Estimated by a model fitted to DFT

We ran ML-estimated DFT (r2SCAN) on Sn migration by the vacancy mechanism in SiC in P63mc (4H, on C's site, paired with a vacancy of C, charge -1) and found that its migration barrier is 4.83 eV.

We ran ML-hybrid DFT (HSE06) on a H–Ti defect pair (Hᵢ–Ti_Hf) in m-HfO₂ and found that its pair binding energy (> 0 is attractive) for neutral defects is 2.28 eV.